Approximate values: calculated results with some random noise added.

Turning to O-site F next to Hf-site Ba in monoclinic hafnium oxide (remark: the host may rearrange around Ba_Hf(0)), the approximate HSE06 hybrid DFT Eb for neutral pair from neutral constituents (energy released on pairing) amounts to about 4.97 eV.
With exchange and correlation described by approximate HSE06 hybrid DFT, the Eb for neutral pair from neutral constituents (energy released on pairing) for interstitial H next to a B substitutional in diamond-cubic germanium is 1.26 eV.
The Eb for neutral pair from neutral constituents (energy released on pairing) for Al-site Si next to Al-site Si in theta-alumina, according to approximate HSE06 hybrid DFT, is about 1.67 eV.
We report the approximate HSE06 hybrid DFT Eb for neutral pair from neutral constituents (energy released on pairing) for C-site N next to Si-site As in 4H-silicon carbide as 0.8 eV.
For Zr-site Sr next to Zr-site Al in monoclinic zirconia (remark: the host may rearrange around Al_Zr–Sr_Zr(0); the host may rearrange around Sr_Zr(0)), we find the approximate HSE06 hybrid DFT Eb for neutral pair from neutral constituents (energy released on pairing) to be 1.3 eV.
